Estimated by a model fitted to DFT

surrogate HSE06 hybrid DFT run on rhombohedral perovskite lanthanum aluminum oxide, C substitutional on Al complexed with a Cu interstitial defect (remark: shallow levels aren't counted) finished: transition level ε(4+/3+) measured from the VBM = 0.4 eV